Surrogate-model predictions

According to surrogate r2SCAN+rVV10, Cmcm NbB(111) on R3m MoS2(0001) (remark: this method failed a lab check: work of separation) has a separation work of 1.1 J m-2.
According to surrogate r2SCAN+rVV10, F-43m CdS (111)A covered by R-3m GaGeTe (0001) has a separation work of 0.3 J m-2.
According to surrogate r2SCAN+rVV10, Im-3m W(100) on R-3m NaErS2(10-14) (remark: this method failed a lab check: work of separation) has a separation work of 1.7 J m-2.
At the surrogate r2SCAN+rVV10 level, P63/mmc ZrNi3(0001) on Fd-3m PrMg2(100) shows a separation work of 2.9 J m-2.
According to surrogate r2SCAN+rVV10, Fm-3m VH2(111) on Pm-3m FeNi3(110) has a separation work of 3.6 J m-2.
According to surrogate r2SCAN+rVV10, F-43m ZnSe (110) covered by Fdd2 Au2O3 (110) has a separation work of 1.8 J m-2.
According to surrogate r2SCAN+rVV10, I4/mmm CaO2 (001) covered by Fm-3m TaC (100) (remark: this method failed a lab check: work of separation) has a separation work of 4.5 J m-2.
According to surrogate r2SCAN+rVV10, F-43m CdSe (100) covered by Fm-3m BaS (100) has a separation work of 0.7 J m-2.
At the surrogate r2SCAN+rVV10 level, Cmcm Nb2B3 (010) covered by Fm-3m Pd (110) shows a separation work of 4.6 J m-2.
At the surrogate r2SCAN+rVV10 level, Pnma SrCaSi (001) covered by R-3 La4Ti3O12 (0001) shows a separation work of 1.1 J m-2.
At the surrogate r2SCAN+rVV10 level, Pnma Ni2Si(001) on P63/mmc MoS2(0001) (remark: this method failed a lab check: work of separation) shows a separation work of 1 J m-2.
According to surrogate r2SCAN+rVV10, P6/mmm LaZn5 (11-21) covered by I-43d Cu15Si4 (100) has a separation work of 2.7 J m-2.